Crystal; Space group; Case; Theory; Remark; Result
rhombohedral MgAl₂Se₄; R3̄m; Vac_Se⁰ defect, Se-rich conditions; ML-r2SCAN+rVV10; -; E_form 2.80 eV
K3AlSe3; P21/c; -; ML-r2SCAN+rVV10; -; m_h 5.8 m0
cubic YPdSb; F4̄3m; -; ML-r2SCAN+rVV10; without LO-TO splitting; maximum zone-center phonon frequency (no LO-TO splitting) 171 1/cm
monoclinic V₂Mo₂O₁₁(110) surface; C2/m; from the bulk band edges; ML-DFT-HSE06; -; ionization potential (IP) 9.04 eV
BaAgSb(0001) (P6₃/mmc)/BaSnO₃(100) (Pm3̄m) interface; -; -; ML-r2SCAN+rVV10; this method failed a lab check; ideal work of separation 1.52 J/m^2
CaIrP; Pnma; neutral Ir vacancy, Ir-rich; ML-DFT-r2SCAN; -; E_form 0.93 eV
Sr3Al2HfO8; P-3m1; V on Hf's site; ML-DFT-HSE06; further charges may be stable; E(+/0) - E_VBM 1.77 eV
AlSb(110)–Ni₃Ge interface; -; -; ML-r2SCAN with HSE06 band edges; this method failed a lab check; n-type SBH 0.87 eV